Note: every value here is a machine-learned estimate of the named method's result; none was calculated or measured. Some random noise has been added.

In ML-estimated r²SCAN, the dopant segregation energy associated with Te occupying one Si site located at the Si$_{3}$Ge (001)/amorphous Ta$_{0.8}$B$_{0.2}$O$_{2.3}$ boundary (remark: an idealized interface; a learned potential made the glass) is -1.5 eV.
We report the ML-estimated r²SCAN dopant segregation energy for the ErPt$_{3}$/SiGe (100) interface with an extra Nb atom between lattice sites (remark: an idealized interface) as -2.2 eV.
Estimated interface segregation energy (referenced to the dopant inside the semiconductor, negative if the best interface site attracts it) for an interstitial Sc atom at the plane of contact between VGe$_{2}$ (CrSi2 type) and Si (100) (remark: an idealized interface) (ML-estimated r²SCAN): -2.78 eV.
Estimated best-site segregation energy (interface minus semiconductor interior) for Li at an interstitial site placed at the Ir (fcc)-on-Si (111) interface (remark: an idealized interface) (ML-estimated r²SCAN): -0.71 eV.
Applied to one Sn atom in place of a host Si atom at the interface that SiGe (110) forms with NbGe$_{2}$ (remark: an idealized interface), ML-estimated r²SCAN gives the best-site segregation energy as about -0.46 eV.
